Neural-network predictions for known or invented materials (not calculations)

We ran ML-r2SCAN on Al and Sc on each other's sites in ScRuAl [Pnma] (charge: 0) and found that its antisite pair formation energy (nearby sites) is 1.2 eV.